Rough figures, taken from calculations and perturbed at random.

For Sn substituting for Al, Ga or In at the In0.5Al0.5As/In0.5Ga0.5As(001) interface (1.44·10¹⁴ at./cm²), the partitioning energy (bulk In0.5Al0.5As minus bulk In0.5Ga0.5As) at the approximate HSE06 level of theory is about 0.15 eV.
Question: For B in place of Ge or Si at the interface of Ge on Si0.25Ge0.75(001) (1.59×10¹⁴ per cm²) (remark: the alloy is an ordered stand-in), what is the energy at the substitutional site in the second Ge atomic layer relative to the main interface site in approximate r2SCAN? Answer: -0.04 eV.
For a system consisting of a Ni3B/AlP(001) Schottky junction (remark: this method failed its lab check), the approximate r2SCAN with HSE06 band edges Schottky barrier to the valence band is about 1.3 eV.
Turning to the monolayer MoSe2–a-Ho2Mg2O5 interface (remark: a learned potential made the glass; this method failed its lab check; 4f levels left out), the approximate r2SCAN with hybrid band edges conduction band offset (Ho2Mg2O5 relative to MoSe2) amounts to about 3.15 eV.
Approximate r2SCAN puts the migration barrier for 3D diffusion for P migration by the interstitial mechanism in ZnSe (F-43m, zinc-blende, charge +1) at 1.37 eV.
Note on a ZnSe/Zn0.5Mg0.5S0.75Te0.25 heterostructure (substrate: GaAs(001)): valence band offset E_v(ZnSe) − E_v(Zn0.5Mg0.5S0.75Te0.25) with approximate HSE06 with spin–orbit coupling is 0.1 eV.
Property: pair binding energy (neutral defects, positive = bound); system: the Zn–vacancy pair (Zn_Si–v_Si) in diamond cubic Si; approximate HSE06 value: 2.24 eV.
We report the approximate HSE06 total energy with the impurity replacing Ge in the interior of Ge minus that with it at the main interface site for C_Ge or C_Si at the Si0.5Ge0.5/Ge(001) heterointerface (1.55·10¹⁴ at./cm²) (remark: the alloy is an ordered stand-in) as about 0.2 eV.
